# A fitted model's guesses for known or invented materials (not simulated directly)

Calculations on amorphous Bi0.87Al0.13O1.5 with ML-r²SCAN+rVV10 (remark: a learned potential made the glass) yield a formation energy relative to the pure elements of -1.53 eV/atom.

With ML-r²SCAN on a learned potential's paths, we obtain for migration of the lutetium vacancy in orthorhombic LuZn4Pt (space group Pnma) (path: the easiest) a migration barrier of 2.14 eV.

With ML-r²SCAN+U, we obtain for tetragonal MgTaNbO6 (space group P-42_1m) a B0 of 187 GPa.

With ML-r2SCAN, we obtain for orthorhombic Dy3HfN4 (space group Cmmm) (remark: without LO-TO splitting) a highest-frequency Γ mode without LO–TO splitting of 585 cm-1.

Calculations on amorphous TiO2/Ga2O3-doped ZrO2 (14.4 mol% TiO2 and 10.5 mol% Ga2O3) with ML-r²SCAN+rVV10 (remark: a learned potential made the glass) yield a formation energy relative to the pure elements of -3.36 eV/atom.

Calculations on monoclinic Tc2IrSe6 (space group C2/m) with ML-r2SCAN yield an estimated energy gap of 0.35 eV.

With ML-r²SCAN+rVV10, we obtain for hexagonal Sc2SnSe6 (space group P6_222) a plasma energy ħω_p of 1.83 eV.

With an ML model of a dielectric-dependent hybrid+SOC, we obtain for the Bi0.5Y0.5InO3–SrTiO3 heterointerface on a (001) SrTiO3 substrate (remark: this method failed a lab check) a barrier height for holes going from Y0.5Bi0.5InO3 to SrTiO3 of 0.68 eV.

With ML-r²SCAN with HSE06 band edges, we obtain for Li(Mg) in orthorhombic magnesium orthostannate (space group Cmmm) (in the growth limit that most favours this defect) (remark: further charges may be stable) a formation energy with the Fermi level at midgap of 0.81 eV.

Calculations on CsWAsO6 (space group Ima2) with ML-r2SCAN (remark: without LO-TO splitting) yield a highest-frequency Γ mode without LO–TO splitting of 938 cm-1.

Calculations on Ba10Ca5Al3Ga12 (space group R-3m) with ML-r2SCAN yield a B0 of 30.0 GPa.

Calculations on amorphous Si77La10Ti7Au6 oxide with ML-r2SCAN (remark: a learned potential made the glass) yield an energy of formation (E_form) of -2.93 eV/atom.

With ML-HSE06, we obtain for monoclinic BaAgMgF6 (space group C2/m) an estimated energy gap of 2.76 eV.

Calculations on amorphous Si90Mg10 oxynitride with 35% N with ML-r2SCAN (remark: a learned potential made the glass) yield an energy of formation (E_form) of -2.16 eV/atom.

With ML-r2SCAN, we obtain for amorphous Ta2O5-SiO2 (41.3 mol% SiO2, balance Ta2O5) (remark: a learned potential made the glass) an energy of formation (E_form) of -2.90 eV/atom.

With ML-r2SCAN, we obtain for AgCr2V3S8 (space group Cm) a shear modulus of 34.8 GPa.

With an ML model of a dielectric-dependent hybrid+SOC, we obtain for the AgNb0.25Ta0.75O3–Pb0.5Sr0.5TiO3 heterointerface on a (001) La0.5Y0.5ScO3 substrate (remark: this method failed a lab check) a barrier height for holes going from AgTa0.75Nb0.25O3 to Sr0.5Pb0.5TiO3 of -0.36 eV.

With ML-r²SCANh, we obtain for rhombohedral Ba6V3AsO16 (space group R-3m) a high-frequency relative permittivity of 3.60.

Calculations on monolayer HfS2/Ir(100) with ML-r²SCAN+rVV10 with HSE06 band edges (remark: this method failed a lab check) yield an n-type Schottky barrier height of 0.67 eV.

Calculations on amorphous SiO2-WO3 (28 mol% WO3, balance SiO2) with ML-r²SCAN+rVV10 (remark: a learned potential made the glass) yield a formation energy relative to the pure elements of -2.68 eV/atom.

With ML-r²SCAN+rVV10, we obtain for orthorhombic Y2PdTe3 (space group Pnma) a B0 of 61 GPa.

With ML-r2SCAN, we obtain for amorphous Si0.95Mg0.05O0.82N0.75 (remark: a learned potential made the glass) an εs of 6.41.

With ML-r2SCAN, we obtain for crystalline WCoC2 on amorphous HfO2 (remark: a learned potential made the glass; this method failed a lab check) an effective work function of the metal on the dielectric of 4.53 eV.

With ML-r²SCAN+rVV10 with HSE06 band edges, we obtain for Sr vacancy in CsSrP (space group P4/nmm) (in the growth that favours it most) (remark: further charges may be stable) a formation energy with the Fermi level at midgap of 2.11 eV.